Estimated by a model fitted to DFT

Formula & Theory & Remark & Result \\
\hline
Pm-3m YAg(110) on P63/mmc Nd(0001) & surrogate r2SCAN+rVV10 & - & work of separation per unit area 1.8 J m⁻² \\
rhombohedral Al2O3(0001) on a rhombohedral IrF3(0001) substrate & surrogate r2SCAN+rVV10 & - & work of separation per unit area 2.8 J m⁻² \\
V(110) on MgTiO3(10−14) (ilmenite structure) & surrogate r2SCAN+rVV10 & this method failed a lab check: a work of adhesion's change between two substrates & interface separation energy 2.2 J m⁻² \\
Immm Nb3B4(001) on Fm-3m Al(100) & surrogate r2SCAN+rVV10 & - & work of separation per unit area 3.5 J m⁻² \\